Surrogate-model predictions

We ran ML-predicted r2SCAN+rVV10 on Ba(110) on a HfSi(111) substrate (remark: this method has passed no lab check, and failed one on pairs that react) and found that its work of separation is 1.59 J/m^2. When TbZn(100)/δ-NbN(100) is calculated with ML-predicted r2SCAN+rVV10, the work of separation is 2.61 J/m^2.